A machine-learned model estimated all of the following values to approximate the stated functional; they are not calculations or measurements. Some random noise has been added.

The estimated HSE06 functional places the stepwise interstitial binding energy for a single N interstitial held at a complex of one vacancy and one Te on adjoining lattice sites in Si (Fd-3m) (remark: all defects neutral) at 4.03 eV.
If estimated HSE06 is used for a defect pair in SiGe (F-43m) with Hf substituting for Ge next to the O_Si substitutional defect, the resulting association energy (energy released on pairing, with all species neutral) is 3.7 eV.
The estimated HSE06 number for the binding energy (cost of moving the two defects far apart, all species neutral) of the 1NN complex of the Bi_Zn substitutional defect with S at an interstitial site in zinc-blende ZnS is 2.5 eV.
Next is one Mg atom in place of a host Si atom paired with Mg substituting for Si at nearest-neighbour distance in Si, where estimated HSE06 puts the binding energy (cost of moving the two defects far apart, all species neutral) at 1.8 eV.
